Surrogate-model predictions

Task: estimate the estimated HSE06 result for Ge on Si's site next to Re on Si's site in 4H-SiC (P63mc).
Answer: binding energy associated with Ge_Si(0) + Re_Si(+2) → Ge_Si–Re_Si(+2) -0.06 eV

Q: What does ML-HSE06 give for interstitial C adjacent to a single F atom replacing O in monoclinic HfO2 (P21/c) (remark: shallow levels aren't counted)?
A: The +5/+3 charge-state transition energy above the VBM is 2.54 eV.

Q: What does ML-r2SCAN give for interstitial W [+4] in α-Al2O3?
A: The migration barrier is 3.68 eV.